Machine-learning estimates, not calculations

{"formula": "C15 MgCu2(111) grown on cubic Rb2O(111)", "xc": "estimated r2SCAN+rVV10", "remark": "this method failed a lab check: work of separation", "work of interfacial separation [J m⁻²]": 1.39}
{"formula": "antifluorite Be2C(111) grown on rhombohedral B6P(0001)", "xc": "estimated r2SCAN+rVV10", "work of interfacial separation [J m⁻²]": 1.88}
{"formula": "Fm-3m Rb2Se(110) on Pnma Sb2Se3(100)", "xc": "estimated r2SCAN+rVV10", "work of interfacial separation [J m⁻²]": 0.44}
{"formula": "P6/mmm VB2(10-11) on Fm-3m BaS(100)", "xc": "estimated r2SCAN+rVV10", "remark": "this method failed a lab check: work of separation", "work of interfacial separation [J m⁻²]": 0.7}
{"formula": "Ir(111)–AlF3(01−12) (rhombohedral trifluoride structure) interface", "xc": "estimated r2SCAN+rVV10", "remark": "this method failed a lab check: a work of adhesion's change between two substrates", "work of separation (WoS) [J m⁻²]": 0.35}
{"formula": "Pm-3m LaZn(110) on F-43m LuNiSb(100)", "xc": "estimated r2SCAN+rVV10", "remark": "this method failed a lab check: work of separation", "work of interfacial separation [J m⁻²]": 1.95}
{"formula": "P21/m ZrTe3(10-1) on Pnma CuSbS2(001)", "xc": "estimated r2SCAN+rVV10", "remark": "this method failed a lab check: work of separation", "work of interfacial separation [J m⁻²]": 0.41}
{"formula": "Cc Ga2Se3(010) on Pnma YScO3(100)", "xc": "estimated r2SCAN+rVV10", "work of interfacial separation [J m⁻²]": 1.13}
{"formula": "bcc Ra(110) grown on cubic Co2MnGa(110)", "xc": "estimated r2SCAN+rVV10", "work of interfacial separation [J m⁻²]": 1.82}
{"formula": "cubic ScF3(100) grown on PbFCl-type NdOCl(001)", "xc": "estimated r2SCAN+rVV10", "work of interfacial separation [J m⁻²]": 0.78}
{"formula": "Pmn21 TaIrTe4(001) on F-43m CuBr(110)", "xc": "estimated r2SCAN+rVV10", "remark": "this method failed a lab check: work of separation", "work of interfacial separation [J m⁻²]": 0.21}
{"formula": "P212121 BaSiO3(001) on Fd-3m Si(100)", "xc": "estimated r2SCAN+rVV10", "work of interfacial separation [J m⁻²]": 0.77}
{"formula": "Cr(110) on B-ended MoB2(0001) (rhombohedral MoB2 structure)", "xc": "estimated r2SCAN+rVV10", "remark": "this method has passed no lab check, and failed one on pairs that react", "work of separation (WoS) [J m⁻²]": 4.84}
{"formula": "fcc Au(100) grown on monoclinic Pd5B2(100)", "xc": "estimated r2SCAN+rVV10", "work of interfacial separation [J m⁻²]": 2.65}
{"formula": "Pm-3m LaZn(110) on Cmcm NiB(010)", "xc": "estimated r2SCAN+rVV10", "work of interfacial separation [J m⁻²]": 2.86}
{"formula": "L21 Co2FeAl(100) grown on rock-salt LiF(100)", "xc": "estimated r2SCAN+rVV10", "remark": "this method failed a lab check: work of separation", "work of interfacial separation [J m⁻²]": 0.97}